Machine-learning estimates for known or invented materials.

amorphous SiAlTaOx (Si:Al:Ta = 59:31:10) / ML-r2SCAN (remark: a learned potential made the glass) / estimated Eg including tail states: 4.04 eV